Estimates for ideal, clean interfaces

We ran ML-estimated r2SCAN+rVV10 on Ra (100)/NdAlO3 (10-14) (remark: this method failed a lab check: work of separation) and found that its ideal work of separation is 0.93 J/m2.

We ran ML-estimated r2SCAN+rVV10 on BaSnO3 (100)/Cu2ZnSnSe4 (100) and found that its ideal work of separation is 0.41 J/m2.

We ran ML-estimated r2SCAN+rVV10 on Ra (110)/InN (0001)B (remark: this method failed a lab check: work of separation) and found that its ideal work of separation is 2.37 J/m2.

We ran ML-estimated r2SCAN+rVV10 on InBi (001)/ZnP2 (001) (remark: this method failed a lab check: work of separation) and found that its ideal work of separation is 0.69 J/m2.